However they are worded, all statements below give machine-learned estimates of the named method's results, not calculations or measurements. Some random noise has been added.

For a system consisting of $\mathrm{Cr_{Ge}}$–$\mathrm{Zr_{Ge}}$ in Ge, the ML-predicted HSE pair binding energy for neutral pair from neutral constituents (positive = bound) is 1.7 eV.
Within the ML-predicted r²SCAN approximation, the bulk-to-interface transfer energy (dopant energy at the best interface site minus that in the semiconductor) for In occupying one Si site placed at the AuZn-on-Si(110) interface (remark: an idealized interface) takes the value -1.35 eV.
With ML-predicted r²SCAN, the energy of segregation (dopant at the optimal interface site minus dopant in the semiconductor) for the Cr_i defect at the interface of SiGe(110) with an overlayer of Tl (remark: an idealized interface) is -1.0 eV.
Density functional theory with ML-predicted r2SCAN+rVV10 puts the work of separation (relaxed separated slabs minus the joined interface, per unit area, with the impurity on its preferred side) for Mo(110)/Ti-terminated PbTiO3(100) with C impurities at 7.7e14 cm⁻² between film and substrate (remark: this method failed a lab check: a work of adhesion's change between two substrates) at 0.9 J/m².
When Se on the Si sublattice located at the Si(001)/BaGe6 boundary (remark: an idealized interface) is treated with ML-predicted r²SCAN, the segregation energy (dopant energy at the best interface site minus that inside the semiconductor) is about -3.2 eV.
For reference, the ML-predicted r²SCAN relaxed film-substrate work of separation for Ta3N5(110) covered first with 4.4e14 atoms/cm² of H and then with Mo(110) (remark: not checked against measurements) is about 1.7 J/m².
Within the ML-predicted r²SCAN approximation, the interface segregation energy for interstitial Sc in the interfacial region of Nb3Au2/Ge(001) (remark: an idealized interface) takes the value -2.3 eV.
The entry for Cu on Ge's site next to N on Ge's site in diamond-cubic Ge (Fd-3m) records the ML-predicted HSE binding energy (positive if they attract) (between neutral defects) as 1.0 eV.
The table lists the ML-predicted r²SCAN interface segregation energy (lowest-energy interface site minus semiconductor bulk site) for substitutional Mg on the Ge site located at the Ge(001)/Li boundary (remark: an idealized interface) as -1.4 eV.
